Surrogate-model predictions

* cubic MgAl₂O₄(110) on orthorhombic LaGaO₃(001): ML-r2SCAN+rVV10 work of separation per unit area 2.85 J m-2